# Neural-network predictions for real and hypothetical materials (not first-principles results)

Calculations on orthorhombic TaCoP (space group No. 62) with ML-r²SCAN yield a resistivity times mean free path along best axis of 18.2 ×10⁻¹⁶ Ω m².

With ML-r2SCAN+rVV10, we obtain for LaCuCdTe3 (space group Cmcm) an elastic constant (C66) of 20.2 GPa.

Calculations on AgSb2Se4 (space group Cmmm) with ML-r2SCAN+rVV10 yield a states at Fermi level of 0.399 per eV per atom.

With ML-r²SCAN, we obtain for AlBiMo4Ir11Pd2 (space group Fmm2) a lowest plasmon of 17.6 eV.